ML-r2SCAN+rVV10 gives Ni(001) on an IrSi(010) (MnP structure) substrate (remark: this method failed a lab check) a work of separation of 4.44 J/m². ML-HSE06+SOC gives an Al₀.₉₃₇₅In₀.₀₆₂₅P/AlP₀.₀₆₂₅As₀.₉₃₇₅ heterostructure, coherently strained to (001)-oriented GaAs (remark: this method failed a lab check) a hole barrier from the first layer into the second of -0.29 eV. ML-r2SCAN predicts that a dilute Al dopant in Zr (zirconium) (P6₃/mmc) has a heat of solution from its element of -0.83 eV. ML-r2SCAN predicts that a (010) slab of SiWO₄ (Pnna) has a surface energy of 1.13 J/m2. ML-r2SCAN predicts that a (101̄3) slab of Pt₂ZrGe (P6₃/mmc) has a surface energy of 1.69 J/m2. ML-r2SCAN+U predicts that CrAlLa₂O₆ (R3̄) has a formation energy of -3.47 eV/atom. ML-HSE06+SOC predicts that ZnS0.1875Te0.8125/In0.625Al0.375As0.625P0.375 on ZnS0.25Te0.75(110) (remark: this method failed a lab check) has a hole barrier from the first layer into the second of 0.14 eV. ML-r2SCAN gives (Lu,Mg)Ox-inserted amorphous SiO₂/HfO₂ (inserted cations: 75% Lu, 25% Mg) (remark: a learned potential made the glass; this method failed a lab check; the HfO2 is largely crystalline) a threshold shift of -0.264 V. ML-HSE06 gives BiCu₂O₆V (R3) an electronic permittivity of 5.27. ML-r2SCAN+U gives the (100) surface of WO2 (Pnma) an ionization potential of 5.45 eV. ML-RPBE predicts that a (010) slab of MoPtO₄ (P2₁/c) has an adsorption energy of Cl by RPBE of -0.11 eV. ML-r2SCAN gives ScGeBO₅ (P2₁2₁2₁) a hole mass of 6.7 m_e. ML-r2SCAN+rVV10 gives a CoAl(110) [Pm3̄m]/Mn₃Ga(001) [I4/mmm] stack (remark: this method failed a lab check) a work of separation of 4.18 J/m². ML-r2SCAN+rVV10 predicts that Ge₀.₂₉As₀.₄Se₀.₃₁ glass (remark: a learned potential made the glass) has a density of 4.70 g/cm³. ML-r2SCAN gives the Ta_Bi + Bi_Ta antisite pair in Bi₂TaF₄ (C2/m) (charge: 0) an energy to exchange two nearby atoms of 4.08 eV. ML-r2SCAN+rVV10 predicts that Y2Rh2Bi3 (C2/m) has a plasma frequency of 3.07 eV. ML-HSE06 gives GaInTeO₆ (Amm2) an estimated band gap of 2.91 eV. ML-r2SCAN predicts that TlAlMo₂O₈ (thallium aluminum molybdate) (P1) has an electron effective mass of 5.3 m_e. ML-r2SCAN gives the N_Se + Se_N antisite pair in Zr₂N₂Se (P3̄m1) (charge: 0) an energy to exchange two nearby atoms of 4.64 eV. ML-r2SCAN+U gives a neutral vacant nickel site (Va_{Ni}) in SbNiO₃ (P2₁/m) (Ni-rich chemical potentials) a formation energy of 2.07 eV. ML-r2SCAN predicts that a neutral vacant oxygen site (Va_{O}) in V₆Mg₃O₁₁ (P3̄m1) (O-rich chemical potentials) has a formation energy of 5.84 eV. ML-r2SCAN+rVV10 predicts that 1L-SnO/Cu(110) has a unrelaxed work of separation of 1.23 J/m². ML-r2SCAN predicts that Cu₉Sc₄BO₂₀ (Pna2₁) has a shear modulus of 74 GPa. ML-r2SCAN+rVV10, without spin-orbit coupling, over all directions gives Pb₃O₂Se (Cmcm) an electron effective mass of 0.30 m_e.